Estimates, from a fitted model

Columns: ML-estimated a-axis lattice constant [Å]; ML-estimated coefficient of thermal conductivity [W/mK]; ML-estimated formation enthalpy per atom [eV/atom]; ML-estimated melting point [K]
CoH7Ge3NO6 (space group P63) | 8.67 1.66 -1.0 737
YRh3B0.2C0.8 (space group Pm-3m) | 4.133 5.8 -0.60 1773
Os0.96Fe0.04 (space group P63/mmc) | 2.868 82 -0.02 3102
Mn2Ni2Au (space group I4/mmm) | 3.288 47.4 -0.21 1466
Na3AlN2 (space group Ia-3) | 7.14 4.27 -0.60 1181
Br3O (space group P-31m) | 8.47 1.06 -0.10 280
Ba0.97Cu0.03O5 (space group P6/mmm) | 6.65 1.26 -1.0 744
Zn0.2Sr0.8GeMnO4 (space group Fd-3m) | 9.78 2.30 -2.4 1601
YBPt (space group P-62m) | 6.45 13.8 -0.9 1968
TiNdKO4 (space group P4/nmm) | 4.029 2.05 -3.3 1814
Tb2Pt1.5Al4.5Si4Au (space group R-3m) | 4.191 20.0 -0.73 1541
Bi4Cu10Mn2Se13 (space group I-43m) | 9.11 0.71 -0.35 953
NaK2Se2 (space group I4/mmm) | 5.657 1.07 -1.2 1002
Er2S2Se (space group P-3m1) | 4.325 3.78 -2.3 1989
FeLiNa2F6 (space group Fm-3m) | 7.08 2.61 -2.9 972
Mn0.56In2.44O4 (space group Fd-3m) | 9.60 6.9 -1.9 1940
Nd2Mg2.3Pd0.7 (space group P4/mbm) | 9.91 10.9 -0.37 1027
Zr3GeC2 (space group P63/mmc) | 3.300 27.4 -1.0 2670
Dy4SIr (space group F-43m) | 10.78 1.14 -1.1 1698
Mn3Cu0.9Ag0.1N0.91 (space group Pm-3m) | 3.925 11.1 -0.23 1355
PbNd2Ge2 (space group P4/mbm) | 7.60 8.9 -0.80 1443
Sm2.35Si2Mg0.65 (space group P4/mbm) | 7.44 5.5 -0.75 1775
SnVRhNi (space group F-43m) | 6.123 4.42 -0.36 1563
PrCsSe2 (space group R-3m) | 4.399 1.58 -2.0 1657
Ta3Ba4KO (space group I4/mcm) | 9.66 1.67 -0.42 1127
LiBa4SbO7 (space group P63mc) | 8.24 1.10 -2.7 1829
Zr0.95Gd0.05O1.925 (space group Fm-3m) | 4.986 4.45 -3.8 2669
RbBr2F (space group P4/mmm) | 5.148 0.64 -1.4 470
KCl0.16Br0.84 (space group Fm-3m) | 7.30 2.64 -2.1 980
Pr1.5Y0.5Mg2Se5 (space group P-3m1) | 8.43 0.93 -1.8 1554
Sn4Co3Tb3 (space group I-43d) | 8.58 1.99 -0.56 1515
V4W0.98Sc0.02 (space group R-3m) | 4.667 30.9 -0.04 2065